ML-r²SCAN predicts that neodymium tungstate (C2/c) has an energy of formation of -2.82 eV per atom.